* DyZrSb(0 0 1) slab (space group I4/mmm): ML-RPBE adsorption energy of atomic nitrogen at the GGA-RPBE level -0.1 eV
* CrSO₄(0 1 0) slab (space group Cmmm): ML-r²SCAN r²SCAN adsorption energy of H₂O -1.0 eV
* Co₃Mn₅(1 0 0) slab (space group Cmmm): ML-RPBE adsorption energy of atomic hydrogen at the GGA-RPBE level -0.6 eV
* CaRhIn(101̄1) slab (space group P6̄2m): ML-RPBE adsorption energy of atomic hydrogen at the GGA-RPBE level -0.4 eV
* NbVHg₂GeO₈(1̄ 1 2) slab (space group P1̄): an ML model of the study of adsorption in HSE06 (starting from r2SCAN's structures) E_ads(F) from HSE06 1.2 eV
* CrNi₃Sb₄(011̄1) slab (space group P3̄m1): an ML model of the study of adsorption in HSE06+D4 (starting from r2SCAN's structures) CO adsorption energy (HSE06+D4) -1.4 eV
* HfTiCSe(101̄0) slab (space group P6₃mc): ML-RPBE RPBE E_ad(OOH) 2.1 eV
* Hf₅Sb₃As(0001) slab (space group P6₃/mcm): ML-RPBE adsorption energy of atomic hydrogen at the GGA-RPBE level -1.0 eV
* Ru3Pd (space group R-3m), (0001) surface: ML-BEEF-vdW, on RPBE's structures energy of adsorption E_ad of hydrogen at the BEEF-vdW level -0.2 eV
* Ni₂VSn(1 1 1) slab (space group Fm3̄m): an ML model of the study of adsorption in HSE06+D4 (starting from r2SCAN's structures) HCOO adsorption energy (HSE06+D4) -2.6 eV
* Cu₉Zn₄Be₃Ge₄Te₂₀(1 1 4) slab (space group I4̄): ML-RPBE RPBE E_ad(CO) -0.6 eV
* Fe₃Bi₂SbRu₆N₁₂(0 0 1) slab (space group I4̄2m): ML-RPBE adsorption energy of atomic hydrogen at the GGA-RPBE level -0.4 eV